Machine-learning estimates, not calculations

Within surrogate HSE06, a complex of substitutional Se on the O sublattice and Sr in place of one Hf atom in monoclinic HfO2 in P21/c is found to have a binding energy for Se_O(+4) + Sr_Hf(0) → Se_O–Sr_Hf(+4) of 3.29 eV.
A W_Sc substitution next to a Cr interstitial in cubic Sc2O3 in Ia-3 was studied in ML-predicted HSE06 (remark: shallow levels aren't counted), where its thermodynamic charge transition level (-2/-3) from the valence band equals 5.58 eV.
Within ML-estimated HSE06, the 1NN complex of the Sb-on-Ge substitution with Hf on the Ge sublattice in rutile GeO2 is found to have a fixed-charge binding energy (q = +1) of 0.04 eV.
A complex of Cr on the Si site and an O interstitial in silicon was studied in ML-predicted HSE06 (remark: shallow levels aren't counted), where its transition level above valence band (+1/0) equals 0.52 eV.